Within ML-r²SCAN, La10In5P9Se9 (Pmm2) is found to have a hole mass (along c) of 1.86 m_e.